| Compound | Space group | Case | Functional | Remark | Result |
|---|---|---|---|---|---|
| ZrTa2Nb5 | I4/mmm | (001) surface | ML-DFT (PBEsol) | - | work function 3.55 eV |
| InP/AlSb heterostructure (substrate: Ge(110)) | - | - | ML-HSE06+SOC | this method failed a lab check | conduction band offset ΔEc (positive if lower in InP) 0.04 eV |